InSb0.1875As0.8125/InSb0.0625As0.9375 interface (substrate: GaSb(001))
functional: ML-HSE06 + SOC
predicted energy gap of InAs0.8125Sb0.1875: 0.111 eV

AlSb0.0625P0.9375/GaAs interface (substrate: Al0.8125Ga0.1875Sb(001))
functional: ML-HSE06 + SOC
predicted energy gap of AlP0.9375Sb0.0625: 0.543 eV

Ga0.625Al0.375As/Ga0.1875In0.8125P interface (substrate: GaAs(001))
functional: ML-HSE06 + SOC
predicted energy gap of Al0.375Ga0.625As: 1.83 eV

Hg0.125Zn0.875Se0.625Te0.375/InP0.5As0.5 interface (substrate: InP(110))
functional: ML-HSE06 + SOC
predicted energy gap of Hg0.125Zn0.875Se0.625Te0.375: 1.50 eV

AlSb/Ga0.3125Al0.6875Sb interface (substrate: InP(001))
functional: ML-HSE06 + SOC
predicted energy gap of AlSb: 1.10 eV

Ga0.6875In0.3125As/GaAs interface (substrate: In0.019Ga0.981As(110))
functional: ML-HSE06 + SOC
predicted energy gap of In0.3125Ga0.6875As: 0.90 eV

InSb0.125As0.875/Al0.625In0.375Sb interface (substrate: GaSb(001))
functional: ML-HSE06 + SOC
predicted energy gap of InAs0.875Sb0.125: 0.135 eV

Zn0.125Cd0.875S0.1875Se0.8125/ZnSe0.0625Te0.9375 on GaSb(001)
functional: ML-HSE06 + SOC
predicted energy gap of Zn0.125Cd0.875S0.1875Se0.8125: 1.47 eV

Ge0.09375Si0.90625/Si0.15625Ge0.71875Sn0.125 interface (substrate: Si0.75Ge0.25(001))
functional: ML-HSE06 + SOC
predicted energy gap of Si0.90625Ge0.09375: 0.98 eV

Zn0.3125Hg0.6875Te/MgTe interface (substrate: CdTe(001))
functional: ML-HSE06 + SOC
predicted energy gap of Hg0.6875Zn0.3125Te: 0.198 eV

Ga0.4375In0.5625P/In0.25Ga0.75As0.375P0.625 interface (substrate: In0.045Ga0.955As(001))
functional: ML-HSE06 + SOC
predicted energy gap of In0.5625Ga0.4375P: 1.84 eV

CdSe/In0.75Al0.25As0.75Sb0.25 interface (substrate: Zn0.3125Cd0.6875S(001))
functional: ML-HSE06 + SOC
predicted energy gap of CdSe: 1.25 eV

InP0.875As0.125/Al0.125In0.875As interface (substrate: GaSb(110))
functional: ML-HSE06 + SOC
predicted energy gap of InAs0.125P0.875: 0.69 eV

Mg0.3125Hg0.6875Se/In0.125Al0.75Ga0.125As0.625Sb0.375 interface (substrate: GaSb(001))
functional: ML-HSE06 + SOC
predicted energy gap of Hg0.6875Mg0.3125Se: 0.64 eV

Ge0.53125Si0.46875/Si0.59375Ge0.3125Sn0.09375 interface (substrate: Si(001))
functional: ML-HSE06 + SOC
predicted energy gap of Si0.46875Ge0.53125: 0.75 eV

GaSb0.6875As0.3125/Mg0.0625Cd0.9375Se interface (substrate: GaSb(001))
functional: ML-HSE06 + SOC
predicted energy gap of GaAs0.3125Sb0.6875: 0.351 eV